ZrIn2Mo2 (space group I4/mmm)
functional: ML-r2SCAN
bulk modulus: 127 GPa

Ta3V/a-ZrO2 interface, with 7 interfacial O atoms per nm²
functional: ML-r2SCAN
remark: a learned potential made the glass
unrelaxed work of separation: 2.92 J/m²

Ti7SnO16 (space group P21/m)
functional: ML-r2SCAN
formation energy: -3.12 eV per atom

NiAl (110)/RhSi (001) (FeSi type) interface
functional: ML-r2SCAN+rVV10
remark: this method failed a lab check
work of separation: 2.86 J/m²

AgLiHgSiS4 (space group I-4), at 300 K
functional: ML-r2SCAN
isotopically pure lattice thermal conductivity: 0.77 W/(m K)

cubic RbF (100) on an orthorhombic NiSi (001) substrate
functional: ML-r2SCAN+rVV10
remark: this method failed a lab check
work of separation: 0.77 J/m²

orthorhombic Rb2SnP2 (space group Ibam)
functional: ML-r2SCAN and r2SCAN+rVV10
static dielectric constant: 10.0

amorphous Ge70Co30 oxide
functional: ML-r2SCAN+rVV10
remark: a learned potential made the glass
density: 4.07 g/cm³